Neural-network predictions for real and hypothetical materials

* crystalline MoAlN2 on amorphous HfO2 with 2 O/nm² between them: ML-r2SCAN meta-GGA (remark: a learned potential made the glass; this method failed a lab check) effective work function 4.22 eV
* a-HfO₂ with a crystalline Ni₃W overlayer: ML-r2SCAN meta-GGA (remark: a learned potential made the glass; this method failed a lab check) effective work function 4.30 eV
* a-Al₂O₃ with an AuSc overlayer: ML-r2SCAN meta-GGA (remark: a learned potential made the glass; this method failed a lab check) effective work function 3.55 eV
* crystalline MnZrN2 on amorphous HfO2 with 4.5 O/nm² between them: ML-r2SCAN meta-GGA (remark: a learned potential made the glass; this method failed a lab check) effective work function 4.55 eV
* a-ZrO₂ with a crystalline Ta₃HfN₄ overlayer, with 2 interfacial O atoms per nm²: ML-r2SCAN meta-GGA (remark: a learned potential made the glass; this method failed a lab check) effective work function 4.16 eV
* a-HfO₂ with a LuSi₃ overlayer: ML-r2SCAN meta-GGA (remark: a learned potential made the glass; this method failed a lab check) effective work function 3.61 eV
* a-HfO₂ with a CoTi overlayer: ML-r2SCAN meta-GGA (remark: a learned potential made the glass; this method failed a lab check) effective work function 3.68 eV
* a-Al₂O₃ with a NbAu overlayer, with 4.5 interfacial O atoms per nm²: ML-r2SCAN meta-GGA (remark: a learned potential made the glass; this method failed a lab check) effective work function 4.91 eV
* a-HfO₂ with a La₃Sc overlayer, with 4.5 interfacial O atoms per nm²: ML-r2SCAN meta-GGA (remark: a learned potential made the glass; this method failed a lab check) effective work function 3.31 eV
* a-HfSiO₄ with an Al₃Nb overlayer: ML-r2SCAN meta-GGA (remark: a learned potential made the glass; this method failed a lab check) effective work function 3.95 eV
* a-SiO₂ with a crystalline Hf₃AlC₄ overlayer: ML-r2SCAN meta-GGA (remark: a learned potential made the glass; this method failed a lab check) effective work function 3.72 eV
* a-HfO₂ with a Pt₃Au overlayer: ML-r2SCAN meta-GGA (remark: a learned potential made the glass; this method failed a lab check) effective work function 5.08 eV
* a-Al₂O₃ with a crystalline W₃TaN₄ overlayer: ML-r2SCAN meta-GGA (remark: a learned potential made the glass; this method failed a lab check) effective work function 5.04 eV
* TaRu on amorphous HfSiO4: ML-r2SCAN meta-GGA (remark: a learned potential made the glass; this method failed a lab check) effective work function 4.32 eV
* a-Al₂O₃ with a crystalline Zr₃MoN₄ overlayer, with 7 interfacial O atoms per nm²: ML-r2SCAN meta-GGA (remark: a learned potential made the glass; this method failed a lab check) effective work function 5.13 eV
* a-SiO₂ with a Ta₃Be overlayer: ML-r2SCAN meta-GGA (remark: a learned potential made the glass; this method failed a lab check) effective work function 4.04 eV
* a-ZrO₂ with a PtZn overlayer: ML-r2SCAN meta-GGA (remark: a learned potential made the glass; this method failed a lab check) effective work function 4.26 eV
* a-HfO₂ with a TaNi overlayer: ML-r2SCAN meta-GGA (remark: a learned potential made the glass; this method failed a lab check) effective work function 3.88 eV
* a-ZrO₂ with an Y₃Os overlayer, with 7 interfacial O atoms per nm²: ML-r2SCAN meta-GGA (remark: a learned potential made the glass; this method failed a lab check) effective work function 3.50 eV
* SrMg on amorphous HfO2: ML-r2SCAN meta-GGA (remark: a learned potential made the glass; this method failed a lab check) effective work function 3.21 eV
* a-HfO₂ with a crystalline NbWC₂ overlayer, with 4.5 interfacial O atoms per nm²: ML-r2SCAN meta-GGA (remark: a learned potential made the glass; this method failed a lab check) effective work function 4.16 eV
* CoRe on amorphous HfO2 with 4.5 O/nm² between them: ML-r2SCAN meta-GGA (remark: a learned potential made the glass; this method failed a lab check) effective work function 4.79 eV
* a-Al₂O₃ with a Mo₃Bi overlayer, with 4.5 interfacial O atoms per nm²: ML-r2SCAN meta-GGA (remark: a learned potential made the glass; this method failed a lab check) effective work function 4.70 eV
* a-HfSiO₄ with a Cd₃Nb overlayer: ML-r2SCAN meta-GGA (remark: a learned potential made the glass; this method failed a lab check) effective work function 3.99 eV
* a-ZrO₂ with a largely disordered CrHf overlayer: ML-r2SCAN meta-GGA (remark: a learned potential made the glass; this method failed a lab check) effective work function 3.58 eV
* crystalline Cu on amorphous SiO2: ML-r2SCAN meta-GGA (remark: a learned potential made the glass; this method failed a lab check) effective work function 4.34 eV
* a-Al₂O₃ with an AuMo overlayer: ML-r2SCAN meta-GGA (remark: a learned potential made the glass; this method failed a lab check) effective work function 4.51 eV
* a-Al₂O₃ with a crystalline Ti₃W overlayer, with 4.5 interfacial O atoms per nm²: ML-r2SCAN meta-GGA (remark: a learned potential made the glass; this method failed a lab check) effective work function 3.84 eV
* a-SiO₂ with a VSb overlayer: ML-r2SCAN meta-GGA (remark: a learned potential made the glass; this method failed a lab check) effective work function 4.46 eV
* a-ZrO₂ with a Si₃Cr overlayer: ML-r2SCAN meta-GGA (remark: a learned potential made the glass; this method failed a lab check) effective work function 3.89 eV
* crystalline NbRh on amorphous Al2O3: ML-r2SCAN meta-GGA (remark: a learned potential made the glass; this method failed a lab check) effective work function 4.29 eV
* W3Lu on amorphous HfO2: ML-r2SCAN meta-GGA (remark: a learned potential made the glass; this method failed a lab check) effective work function 3.45 eV